Calculated results with some random noise added

Crystal & Space group & System & Theory & Remark & Result \\
\hline
wurtzite GaN & P6$_3$mc & scandium at the gallium position neighboring carbon at the nitrogen position (ScGa–CN) & approximate DFT-HSE06 & the host may rearrange around C_N(+3) & association energy (C$_{\mathrm{N}}^{•••}$ + Sc$_{\mathrm{Ga}}^{×}$ ⇌ (C$_{\mathrm{N}}$-Sc$_{\mathrm{Ga}}$)$^{•••}$, positive if bound) 0.21 eV \\
4H-SiC & - & missing carbon atom neighboring germanium at the silicon position (VC–GeSi) & approximate DFT-HSE06 & - & association energy (Ge$_{\mathrm{Si}}^{×}$ + v$_{\mathrm{C}}^{•}$ ⇌ (Ge$_{\mathrm{Si}}$-v$_{\mathrm{C}}$)$^{•}$, positive if bound) 0.69 eV \\
baddeleyite-type HfO$_2$ & - & scandium at the hafnium position neighboring calcium at the hafnium position (ScHf–CaHf) & approximate DFT-HSE06 & - & association energy (Fermi energy at mid-gap, positive if bound) -1.05 eV \\